Properties predicted by machine learning for real and hypothetical materials (not calculations)

When Ca18TaIn9Cu3Au3 [No. 2] is calculated with ML-r2SCAN, the predicted energy band gap is 0.00 eV.